At the ML-r²SCAN+rVV10 level, Nb<sub>2</sub>O<sub>5</sub>-ZrO<sub>2</sub>-Ta<sub>2</sub>O<sub>5</sub>-SiO<sub>2</sub> glass (molar ratio 60.3:29.8:5:5) (remark: a learned potential made the glass) shows a Young's modulus of 76 GPa. According to ML-r²SCAN+rVV10, amorphous W39Hf25B22Si14 oxynitride with 50% N (remark: a learned potential made the glass) has a Young's modulus of 120 GPa. At the ML-r²SCAN+rVV10 level, amorphous Nb50Si43Ta7 oxide (remark: a learned potential made the glass) shows a Young's modulus of 61 GPa. According to ML-r²SCAN+rVV10, Se<sub>94</sub>W<sub>6</sub> glass (remark: a learned potential made the glass) has a Young's modulus of 13 GPa. According to ML-r²SCAN+rVV10, Se<sub>60</sub>Te<sub>40</sub> glass (remark: a learned potential made the glass) has a Young's modulus of 16 GPa. At the ML-r²SCAN+rVV10 level, Ga<sub>49</sub>Sb<sub>27</sub>Te<sub>24</sub> glass (remark: a learned potential made the glass) shows a Young's modulus of 48 GPa. At the ML-r²SCAN+rVV10 level, BaO-doped SiO<sub>2</sub> glass (23 mol% BaO) (remark: a learned potential made the glass) shows a Young's modulus of 55 GPa. At the ML-r²SCAN+rVV10 level, S<sub>40</sub>Ge<sub>34</sub>Se<sub>26</sub> glass (remark: a learned potential made the glass) shows a Young's modulus of 17 GPa. According to ML-r²SCAN+rVV10, In<sub>64</sub>C<sub>23</sub>H<sub>13</sub> glass (2.322 g/cc) (remark: a learned potential made the glass) has a Young's modulus of 77 GPa. At the ML-r²SCAN+rVV10 level, amorphous Hf55Ni39Si6 oxide (remark: a learned potential made the glass) shows a Young's modulus of 133 GPa. According to ML-r²SCAN+rVV10, Al<sub>2</sub>O<sub>3</sub>-SiO<sub>2</sub>-ZrO<sub>2</sub>-TiO<sub>2</sub> glass (molar ratio 30.7:41.8:20.9:6.5) (remark: a learned potential made the glass) has a Young's modulus of 108 GPa. According to ML-r²SCAN+rVV10, Se<sub>64</sub>Te<sub>24</sub>Sb<sub>12</sub> glass (remark: a learned potential made the glass) has a Young's modulus of 16 GPa. At the ML-r²SCAN+rVV10 level, ZrO<sub>2</sub>-TiO<sub>2</sub>-HfO<sub>2</sub> glass (26 mol% TiO<sub>2</sub> and 9 mol% HfO<sub>2</sub>, balance ZrO<sub>2</sub>) (remark: a learned potential made the glass) shows a Young's modulus of 138 GPa. According to ML-r²SCAN+rVV10, Hf<sub>0.8</sub>Y<sub>0.15</sub>Bi<sub>0.05</sub>O<sub>0.93</sub>N<sub>0.65</sub> glass (remark: a learned potential made the glass) has a Young's modulus of 147 GPa. According to ML-r²SCAN+rVV10, Al<sub>2</sub>O<sub>3</sub>-doped TiO<sub>2</sub> glass (4.2 mol% Al<sub>2</sub>O<sub>3</sub>) (remark: a learned potential made the glass) has a Young's modulus of 127 GPa. At the ML-r²SCAN+rVV10 level, N<sub>46</sub>C<sub>45</sub>Al<sub>9</sub> glass (2.755 g/cc) (remark: a learned potential made the glass) shows a Young's modulus of 315 GPa. According to ML-r²SCAN+rVV10, C<sub>40</sub>H<sub>34</sub>Al<sub>26</sub> glass (2.447 g/cc) (remark: a learned potential made the glass) has a Young's modulus of 211 GPa. At the ML-r²SCAN+rVV10 level, SiO<sub>2</sub>-B<sub>2</sub>O<sub>3</sub> glass (molar ratio 83.7:16.3) (remark: a learned potential made the glass) shows a Young's modulus of 49 GPa. At the ML-r²SCAN+rVV10 level, H<sub>47</sub>Ca<sub>32</sub>N<sub>11</sub>C<sub>10</sub> glass (2.080 g/cc) (remark: a learned potential made the glass) shows a Young's modulus of 63 GPa. According to ML-r²SCAN+rVV10, Zr<sub>0.42</sub>Lu<sub>0.4</sub>Sc<sub>0.18</sub>O<sub>1.4</sub>N<sub>0.21</sub> glass (remark: a learned potential made the glass) has a Young's modulus of 131 GPa. According to ML-r²SCAN+rVV10, Se<sub>80</sub>S<sub>14</sub>Si<sub>6</sub> glass (remark: a learned potential made the glass) has a Young's modulus of 11 GPa. At the ML-r²SCAN+rVV10 level, La<sub>2</sub>O<sub>3</sub>-ZnO-Ga<sub>2</sub>O<sub>3</sub> glass (21.4 mol% ZnO and 9.8 mol% Ga<sub>2</sub>O<sub>3</sub>, balance La<sub>2</sub>O<sub>3</sub>) (remark: a learned potential made the glass) shows a Young's modulus of 79 GPa. According to ML-r²SCAN+rVV10, amorphous P12Se11S77 (remark: a learned potential made the glass) has a Young's modulus of 11 GPa. According to ML-r²SCAN+rVV10, Se<sub>44</sub>Sb<sub>37</sub>As<sub>16</sub>Ge<sub>3</sub> glass (remark: a learned potential made the glass) has a Young's modulus of 22 GPa. According to ML-r²SCAN+rVV10, amorphous Al52Pb30Hf18 oxide (remark: a learned potential made the glass) has a Young's modulus of 79 GPa. According to ML-r²SCAN+rVV10, amorphous C55Al45 oxide (remark: a learned potential made the glass) has a Young's modulus of 66 GPa. At the ML-r²SCAN+rVV10 level, Al<sub>2</sub>O<sub>3</sub>-SiO<sub>2</sub>-TiO<sub>2</sub> glass (molar ratio 28.2:47.4:24.4) (remark: a learned potential made the glass) shows a Young's modulus of 98 GPa. According to ML-r²SCAN+rVV10, Te<sub>77</sub>In<sub>23</sub> glass (remark: a learned potential made the glass) has a Young's modulus of 22 GPa. According to ML-r²SCAN+rVV10, amorphous Hf56Zr33Bi11 oxide (remark: a learned potential made the glass) has a Young's modulus of 132 GPa. According to ML-r²SCAN+rVV10, SnO<sub>2</sub>-In<sub>2</sub>O<sub>3</sub>-SiO<sub>2</sub> glass (molar ratio 57.3:22:20.7) (remark: a learned potential made the glass) has a Young's modulus of 108 GPa. According to ML-r²SCAN+rVV10, Sr<sub>70</sub>Ni<sub>15</sub>Nb<sub>9</sub>H<sub>6</sub> glass (2.353 g/cc) (remark: a learned potential made the glass) has a Young's modulus of 28 GPa. At the ML-r²SCAN+rVV10 level, Se<sub>77</sub>Te<sub>14</sub>P<sub>9</sub> glass (remark: a learned potential made the glass) shows a Young's modulus of 14 GPa.